Estimates, from a fitted model

Columns: ML-estimated formation energy [eV/atom]; ML-estimated Debye temperature [K]
K4AlGeP5O18 | -2.61, 462
Yb2O2Te | -2.93, 252
HfVCd | -0.08, 270
Na3Ir2 [P4_2/mnm] | 0.12, 212
LiClO3 (lithium chlorate) [R3m] | -0.77, 351
MgCeS3 [Pnma] | -1.97, 322
In2C3 | 0.42, 327
WH | 0.12, 412
EuIF [P4/nmm] | -3.08, 179
Li4SnSe3 | -1.11, 267
Eu2Te | -1.41, 162
LiCaP | -1.19, 495
Zn0.94Cu0.06O | -1.74, 414
NbGe [Pnma] | -0.48, 416
BaSiCl6 | -2.07, 209
B2MnAl | -0.36, 817
MgH4(BrO)2 | -1.36, 259
CsMnHCl4 | -1.62, 179
LaCo2 | -0.10, 212
K4HgBr6 | -1.62, 130
In4Ge3 | 0.02, 202
Tl5GeBiTe6 | -0.26, 118
Sb3Au5 [Pnma] | -0.03, 156
CsAgS | -0.83, 131